Values estimated by a neural network for materials that may not exist.

When In0.375Ga0.625As0.4375P0.5625/In0.5Al0.3125Ga0.1875P on InP(001) is calculated with ML-HSE06 with spin–orbit coupling (remark: this method failed a lab check), the electron barrier from the first layer into the second is 0.41 eV.
We ran ML-r²SCAN on CdAl2Se4 (I-4, #82) and found that its formation energy is -0.97 eV/atom.
When Ge11Sb22Te67 glass is calculated with ML-r2SCAN+D3 (remark: a learned potential made the glass), the formation energy is 0.03 eV/atom.
When a (0001) slab of RbSbSe2 (R3, #146) is calculated with ML-r²SCAN, the ionization potential is 4.21 eV.
We ran ML-r2SCAN+rVV10 with HSE06 band edges on a cubic Mo (110) contact to trigonal SrZn2As2 (10-11) (remark: this method failed a lab check) and found that its electron barrier is 0.37 eV.
When a (0 1 0) slab of Hf3TaN4 (Cmmm, #65) is calculated with ML-r²SCAN, the adsorption energy of H by r2SCAN is -0.74 eV.
When an aluminum-on-germanium substitution in wurtzite-derived CdGeN2 is calculated with ML-HSE06 (remark: further charges may be stable), the transition level above valence band (0/-1) is 0.41 eV.
When a VTi gate electrode on SiO2 is calculated with ML-r²SCAN (remark: a learned potential made the glass), the unrelaxed work of separation is 3.17 J/m².
When a (1 0 1) slab of HfFe3Sn6Hg2 (I-42m, #121) is calculated with ML-r²SCAN, the surface energy is 0.71 J/m2.
We ran ML-r2SCAN+rVV10 on the WS2 monolayer/TiN (100) interface and found that its unrelaxed work of separation is 0.66 J/m².
When a (0 1 0) slab of SnTaNbO6 (Cm, #8) is calculated with ML-r²SCAN, the ionization potential is 6.34 eV.
When the BiOCl monolayer/Pt3Sn (111) interface is calculated with ML-r2SCAN+rVV10, the unrelaxed work of separation is 0.34 J/m².
We ran ML-r²SCAN on F in Ta at 600 K and found that its free energy of segregation to grain boundaries is -1.43 eV.
We ran ML-r²SCAN on MgSi3Ge (P-3, #147) and found that its shear modulus is 41.1 GPa.
We ran ML-HSE06 on Rb3KTe2O8 (P21) and found that its estimated band gap is 4.57 eV.
When 59.3Ta2O5·13.9Bi2O3·12Al2O3·14.8SiO2 glass is calculated with ML-r2SCAN with HSE06's shift (remark: a learned potential made the glass; this method failed a lab check), the estimated Tauc gap is 4.57 eV.
We ran ML-r2SCAN+rVV10 on 30.1In2O3·49ZnO·9.8Ga2O3·11.2SiO2 glass (remark: a learned potential made the glass) and found that its Young's modulus is 100 GPa.
When a (1 0 1) slab of Nb2TiO2 (C2/m, #12) is calculated with ML-r²SCAN, the surface energy is 1.71 J/m2.
We ran ML-DD-RSH-CAM on P on N's site in Sr2NF (Fd-3m) (remark: further charges may be stable) and found that its transition level above valence band (+1/0) is 1.31 eV.
We ran ML-r²SCAN on CaMg2Al6O12 (Imm2, #44) and found that its estimated band gap is 4.82 eV.
We ran ML-r2SCAN+rVV10 with HSE06 band edges on Ni on Al's site in Ag2Al2Te3Se (C2) (in the growth that favours it most) (remark: further charges may be stable) and found that its formation energy with Fermi level in mid gap is 0.79 eV.
We ran an ML model of a learned potential on Y0.58Al0.35Mg0.07O0.732N0.488 glass and found that its density is 4.38 g/cm³.
We ran ML-DD-RSH-CAM on As on Ga's site in GaAl2As3 (Cc) (remark: further charges may be stable) and found that its transition level above valence band (+1/0) is 1.14 eV.
We ran ML-r2SCAN+rVV10 on hexagonal Ru (10-10)/cubic RuAl (110) (remark: this method failed a lab check) and found that its work of separation is 5.24 J/m².
We ran ML-r²SCAN on a (1 1 0) slab of LaAu2In (Fm-3m, #225) and found that its surface energy is 0.84 J/m2.
When V2AsO (P21/m) is calculated with ML-PBEsol, the bulk modulus is 169 GPa.
We ran ML-r2SCAN+rVV10 on orthorhombic WP2 (010)/IrW (100) [Fd-3m] [bcc (100)] (remark: this method failed a lab check) and found that its work of separation is 3.85 J/m².
When NaBaBS3 (C2/m, #12) is calculated with ML-DD-r2SCANH with spin-orbit coupling, the estimated band gap is 4.12 eV.
When BaBiTaO6 (P-31c, #163) is calculated with ML-r²SCAN, the electronic permittivity by r2SCAN is 4.08.
When Ga44Ge17Sb12Te27 glass is calculated with ML-r²SCAN (remark: a learned potential made the glass), the static dielectric constant is 21.5.
We ran ML-r2SCAN+rVV10 with HSE06 band edges on the PtS2 monolayer/Os (10-10) interface (remark: this method failed a lab check) and found that its electron barrier is 1.52 eV.
When a (01-18) slab of Mn3Zn2Fe18Ni (R-3m, #166) is calculated with ML-r²SCAN, the work function is 4.40 eV.